None of the values below was calculated or measured; each is a machine-learned estimate of what the named method would yield. Some random noise has been added.

Density functional theory with ML-estimated r2SCAN puts the segregation energy (final minus initial energy as the dopant leaves the semiconductor interior for the best interface site) for amorphous ScTaO4 on SiGe(001) with interstitial B at the interface (remark: an idealized interface; a learned potential made the glass) at -2.2 eV.
Within ML-estimated r2SCAN, the bulk-to-interface transfer energy (dopant energy at the best interface site minus that in the semiconductor) for an interstitial Cr atom at the plane of contact between NiSi2 (fluorite type) and SiGe(110) (remark: an idealized interface) comes to -2.51 eV.
Result for an extra Ag atom between lattice sites where PtSi meets SiGe(110) (remark: an idealized interface), ML-estimated r2SCAN level, interfacial dopant segregation energy: -2.4 eV.
The value we adopt for the ML-estimated r2SCAN solute segregation energy (energy with the dopant at its preferred interface site less that with it in the semiconductor) of S on the Ge sublattice sitting between the Zr2Si film and the Ge(001) surface (remark: an idealized interface) is -2.74 eV.
Estimated interfacial segregation energy (energy at the preferred interface site, taking the semiconductor interior as zero) for Bi on a host lattice site where PdSi meets Si(110) (remark: an idealized interface) (ML-estimated r2SCAN): -1.49 eV.
The ML-estimated r2SCAN value of the segregation energy for Se at a site normally held by Si at the interface of amorphous Zr0.9Al0.1O1.95 on Si(001) (remark: an idealized interface; a learned potential made the glass) is -1.20 eV.
